Machine-learning estimates, not calculations

monoclinic ZrO2 in P21/c, Mg_Zr substitutional defect and the Fe_i defect on neighbouring sites by surrogate HSE06 (remark: shallow levels aren't counted) -> (0/-1) level measured from the valence band maximum 2.89 eV
Cu2O in Pn-3m, Si_O-V_Cu complex by ML-estimated HSE06 (remark: shallow levels aren't counted) -> ε(0/-1) − E_V 1.17 eV
cubic ZnS, Si_Zn substitutional defect next to a vacancy on the S sublattice by surrogate HSE06 (remark: shallow levels aren't counted) -> thermodynamic +1/0 level above the valence band 1.94 eV
baddeleyite-type HfO2, Be_Hf substitutional defect and the V_Hf defect on neighbouring sites by ML-HSE06 (remark: shallow levels aren't counted) -> 0/-1 level, VBM-referenced 1.6 eV
molybdenite (MoS2) in P63/mmc, K_Mo-Li_Mo pair by ML-estimated HSE06 (remark: shallow levels aren't counted) -> E(-1/-2) − E_VBM 0.71 eV
wurtzite AlN, first-neighbour pair formed by C substituting for N and the Zn_Al substitutional defect by ML-HSE06 (remark: shallow levels aren't counted) -> transition level above valence band (+2/0) 1.11 eV
zinc-blende AlAs, Li at an Al site beside Cl substituting for As by ML-estimated HSE06 (remark: shallow levels aren't counted) -> 0/-1 level, VBM-referenced 2.04 eV
ZrSiO4 in I41/amd, Ti_Si-Cr_i complex by estimated HSE06 (remark: shallow levels aren't counted) -> +3/+2 ionization level above the VBM 1.7 eV
alpha-Al2O3, Cl on O's site next to Ge on Al's site by ML-HSE06 (remark: shallow levels aren't counted) -> +2/0 level relative to the VBM 4.91 eV
rutile SnO2, Ni_Sn-V_Sn complex by ML-estimated HSE06 (remark: shallow levels aren't counted) -> -1/-2 level relative to the VBM 2.02 eV
diamond cubic Si in Fd-3m, Cu_i-Na_i pair by estimated HSE06 (remark: shallow levels aren't counted) -> location of ε(+2/+1) above the valence band edge 0.63 eV
cubic Y2O3, single Na interstitial directly beside one Nb atom in place of a host Y atom by estimated HSE06 (remark: shallow levels aren't counted) -> transition level above valence band (+2/+1) 3.82 eV
wurtzite GaN in P63mc, O_i interstitial beside a nitrogen atom at an interstitial site by ML-predicted HSE06 (remark: shallow levels aren't counted) -> energy of the 0/-1 transition above the valence band top 2.34 eV
hexagonal La2O3 in P-3m1, Hf in place of one La atom paired with a C interstitial by estimated HSE06 (remark: shallow levels aren't counted) -> -1/-3 charge-state transition energy above the VBM 5.05 eV
rock-salt MgO, N_O-C_i pair by ML-estimated HSE06 (remark: shallow levels aren't counted) -> thermodynamic charge transition level (+1/0) from the valence band 3.51 eV
ZB InP, silicon at an indium site next to a C_i interstitial by estimated HSE06 (remark: shallow levels aren't counted) -> transition level above valence band (+1/0) 0.88 eV
anatase TiO2, Sb on the Ti sublattice paired with substitutional C on the Ti site at nearest-neighbour distance by surrogate HSE06 (remark: shallow levels aren't counted) -> +2/+1 level relative to the VBM 0.64 eV
β-Ga2O3 in C2/m, Cd on Ga's site next to Fe on Ga's site by estimated HSE06 (remark: shallow levels aren't counted) -> +2/+1 level, VBM-referenced 0.25 eV
4H-SiC in P63mc, Pd_Si-Sc_Si complex by ML-HSE06 (remark: shallow levels aren't counted) -> location of ε(-2/-3) above the valence band edge 2.82 eV
cubic GaAs, Ag on Ga's site next to interstitial Li by estimated HSE06 (remark: shallow levels aren't counted) -> 0/-1 level, VBM-referenced 0.23 eV
zinc-blende SiGe, interstitial Ni atom and Ga at a site normally held by Si on neighbouring sites, an ordered alloy by surrogate HSE06 (remark: shallow levels aren't counted) -> 0/-1 ionization level above the VBM 0.44 eV
zircon-type HfSiO4, Sr on Si's site next to Y on Hf's site by surrogate HSE06 (remark: shallow levels aren't counted) -> ε(+2/+1) above the valence band maximum 0.35 eV
sphalerite ZnSe, first-neighbour pair formed by Ta occupying one Zn site and As occupying one Zn site by ML-estimated HSE06 (remark: shallow levels aren't counted) -> +1/0 thermodynamic level (from VBM) 1.29 eV
α-quartz SiO2, As substituting for Si paired with Hf in place of one Si atom by ML-estimated HSE06 (remark: shallow levels aren't counted) -> thermodynamic charge transition level (+1/-1) from the valence band 4.12 eV